Neural-network predictions for possibly hypothetical materials

compound & symmetry & case & theory & result \\
\hline
ZnTa$_{4}$(BiO$_{4}$)$_{6}$ & No. 2 & - & ML-r2SCAN+U & hydrostatic bulk modulus 106 GPa \\
La2Te3 & Pbcn & (100) surface, from the bulk band edges & ML-hybrid DFT (HSE06) & electron affinity 4.41 eV \\
CuNiZrO$_{4}$ & No. 74 & - & ML-DFT (r2SCAN) & widest phonon gap 6 cm-1 \\
AgAlOS & Cc & - & ML-GW (G₀W₀@r2SCAN) & predicted band gap with spin-orbit coupling 3.03 eV \\
Rh$_{3}$NiNb$_{2}$In$_{2}$Al & No. 38 & - & ML-DFT (r2SCAN) & elastic constant (C13) 141 GPa \\
LiC$_{3}$O$_{3}$N$_{3}$H$_{3}$Br & No. 160 & - & ML-r2SCAN+rVV10 and r2SCAN & electron polaron mass 10.0 m_e \\
Ni$_{4}$Bi$_{3}$As & No. 187 & - & ML-DFT (r2SCAN) & colour CIELAB (L*) 80.6 \\
EuMgPd$_{2}$ & No. 123 & - & ML-DFT (r2SCAN) & interband ε2 (1.5 eV) 19.3 \\
NiAl$_{2}$O$_{4}$ & No. 227 & - & ML-DD-r2SCANH with spin-orbit coupling & excess of the least direct gap over the band gap by DD-r2SCANH 0.033 eV \\
La$_{2}$MnAu$_{7}$Br$_{3}$ & No. 119 & - & ML-DFT (r2SCAN) & net magnetic moment 0.001 μB/atom \\
Mg$_{2}$Ag$_{3}$Ga$_{2}$ & No. 71 & - & ML-DFT (r2SCAN) & lowest plasma frequency 6.01 eV \\
Rb$_{2}$SnI$_{3}$Cl & No. 71 & - & ML-r2SCAN+rVV10 shifted to the HSE06 gap & onset of direct absorption at 1 per μm 1.48 eV \\